ScCoO<sub>3</sub> perovskite (at 300 K) was studied in ML-r2SCAN meta-GGA, where its isotopically pure κ<sub>ph</sub> equals 9.4 W/m-K.

Within ML-r²SCAN+rVV10, Pd(NH3)4I2·4NH3 (space group P21/c) is found to have a ΔH<sub>f</sub> of -0.40 eV/atom.

A (10-1)-oriented surface of Y<sub>2</sub>Se<sub>2</sub>S (space group No. 12) (from the bulk band edges) was studied in ML-HSE06 hybrid DFT, where its E<sub>vac</sub> − E<sub>VBM</sub> equals 5.86 eV.

Within ML-r2SCAN meta-GGA, LaYPt<sub>4</sub> (space group No. 216) is found to have a bulk modulus of 165 GPa.

Mg<sub>9</sub>Zr<sub>2</sub>Ta<sub>12</sub>Mo (space group No. 191) was studied in ML-r2SCAN meta-GGA, where its estimated band gap equals 0.00 eV.

Within ML-r²SCAN and r²SCAN+rVV10, Cd<sub>2</sub>Al<sub>2</sub>S<sub>5</sub> (space group No. 164) is found to have a high-frequency dielectric constant of 5.32.

K0.5Ag0.5Nb0.5Sb0.5O3/SrHf0.25Sn0.75O3 on GdScO3(001) was studied in an ML model of a dielectric-dependent hybrid + SOC (remark: this method failed a lab check), where its CBO (second layer − the first layer) equals 0.87 eV.

the CuGaS<sub>2</sub>(101)/rhombohedral Al<sub>2</sub>O<sub>3</sub>(0001) interface was studied in ML-r²SCAN+rVV10 with HSE06 band edges, where its VBO (film − the substrate) equals 2.34 eV.

amorphous Si<sub>0.75</sub>Al<sub>0.25</sub>O<sub>1.364</sub>N<sub>0.341</sub> was studied in ML-r2SCAN meta-GGA (remark: a learned potential made the glass), where its formation energy per atom equals -2.51 eV/atom.

Within ML-HSE06 hybrid DFT, a nitrogen-on-indium antisite defect in GaInN<sub>2</sub> (space group No. 122) (remark: further charges may be stable) is found to have a transition level ε(+1/0) measured from the VBM of 1.27 eV.

Within ML-r²SCAN+rVV10, WS<sub>2</sub>(0001) grown on ZnWO<sub>4</sub>(010) (remark: this method failed a lab check) is found to have a separation work of 0.38 J/m^2.

Within ML-r2SCAN meta-GGA, a (001)-oriented surface of TlO<sub>2</sub> (space group No. 139) (from the bulk band edges) is found to have an E<sub>vac</sub> − E<sub>VBM</sub> of 6.57 eV.

amorphous Co<sub>69</sub>Fe<sub>17</sub>P<sub>14</sub> was studied in ML-r2SCAN meta-GGA (remark: a learned potential made the glass), where its formation energy per atom equals -0.06 eV/atom.

Sr<sub>4</sub>Fe<sub>3</sub>N<sub>7</sub> (space group No. 87) was studied in ML-r2SCAN meta-GGA, where its modulus of elasticity in shear equals 41.8 GPa.

UPb2SrS6 (space group No. 146) was studied in ML-r²SCAN+rVV10, where its effective mass (holes) equals 1.85 m_0.

Ir(100)/1L PbI<sub>2</sub> was studied in ML-r²SCAN+rVV10 with HSE06 band edges (remark: this method failed a lab check), where its E<sub>c</sub> − E<sub>F</sub> at the interface equals 1.03 eV.

Within ML-r2SCAN meta-GGA, La<sub>2</sub>CoCuGe<sub>4</sub> (space group No. 38) is found to have a bulk modulus of 92 GPa.

the Zr impurity in Mo at T = 900 K was studied in ML-r2SCAN meta-GGA, where its Gibbs free energy of grain boundary segregation equals -0.58 eV.

Within ML-r²SCAN+rVV10, PbS(100) grown on As<sub>2</sub>Te<sub>3</sub>(100) (remark: this method failed a lab check) is found to have a separation work of 0.33 J/m^2.

ZnSO<sub>3</sub> (space group No. 148) (at 300 K) was studied in ML-r²SCAN+U, where its isotopically pure κ<sub>ph</sub> equals 2.11 W/m-K.

Within ML-r²SCAN and r²SCAN+rVV10, Sr2MgAs2 (space group Cmc21) is found to have a total (electronic + ionic) dielectric constant of 13.8.

Within ML-HSE06 hybrid DFT, a (11-20)-oriented surface of (SF<sub>3</sub>)(BF<sub>4</sub>) (space group No. 160) (from the bulk band edges) is found to have an E<sub>vac</sub> − E<sub>VBM</sub> of 9.92 eV.

Within ML-r2SCAN meta-GGA, Sr<sub>3</sub>(NO<sub>4</sub>)<sub>2</sub>·2H<sub>2</sub>O (space group No. 15) is found to have a modulus of elasticity in shear of 19.9 GPa.

Cs<sub>3</sub>B<sub>3</sub>H<sub>13</sub>C<sub>18</sub>Br<sub>13</sub> (space group No. 2) was studied in ML-r²SCAN+rVV10, where its ΔH<sub>f</sub> equals -0.36 eV/atom.